Surrogate-model predictions

According to surrogate r2SCAN+rVV10, InGaAs2(100) [zincblende (110)]/RbErS2(10-14) has a work of separation of 0.56 J/m^2. At the surrogate r2SCAN+rVV10 level, I41md TaAs(103) on P21/c BaO2H2(001) (remark: this method failed a lab check: work of separation) shows a work of separation of 0.65 J/m^2. According to surrogate r2SCAN+rVV10, P63/mmc Hf(10-10) on I41/amd ThSiO4(110) (remark: this method failed a lab check: work of separation) has a work of separation of 2.03 J/m^2. At the surrogate r2SCAN+rVV10 level, a film of V(110) on Li2CO3(001) (remark: this method failed a lab check: a work of adhesion's change between two substrates) shows a work of separation of 1.18 J/m^2. According to surrogate r2SCAN+rVV10, CoSi2(111)/Hf5Te4(110) has a work of separation of 1.49 J/m^2. At the surrogate r2SCAN+rVV10 level, Ti2Se(010)/BAs(111)A (remark: this method failed a lab check: work of separation) shows a work of separation of 3.07 J/m^2. According to surrogate r2SCAN+rVV10, FeRh(100)/KHoS2(10-14) (remark: this method failed a lab check: work of separation) has a work of separation of 1.77 J/m^2. At the surrogate r2SCAN+rVV10 level, I41/amd WB(001) on F-43m BAs(100) (remark: this method failed a lab check: work of separation) shows a work of separation of 2.34 J/m^2. At the surrogate r2SCAN+rVV10 level, a film of W(110) on MoSi2(001) (remark: this method has passed no lab check, and failed one on pairs that react) shows a work of separation of 4.83 J/m^2. According to surrogate r2SCAN+rVV10, Cu2CdSiTe4(001)/Ba2PdF6(100) has a work of separation of 0.49 J/m^2. According to surrogate r2SCAN+rVV10, Ir(110)/KMgF3(100) (remark: this method failed a lab check: work of separation) has a work of separation of 0.68 J/m^2. According to surrogate r2SCAN+rVV10, ZrAl3(001)/CaZn2As2(10-11) (remark: this method failed a lab check: work of separation) has a work of separation of 1.26 J/m^2.